Estimated by a model fitted to DFT

formula & symmetry & system & theory & binding energy E_b for (Vac_Hf-Cu_i)[-2] from Vac_Hf[-4] + Cu_i[+2] (positive means attraction) [eV] \\
\hline
o-HfO2 & Pca2_1 & vacancy-Cu pair (Vac_Hf–Cu_i) & ML-estimated HSE06 & 3.87 \\